Machine-learning estimates, not calculations

According to ML-estimated r2SCAN+rVV10, Na(110) deposited on PtSi(111) (MnP type) (remark: this method has passed no lab check, and failed one on pairs that react) has a work of separation W<sub>sep</sub> of 1.66 J m-2.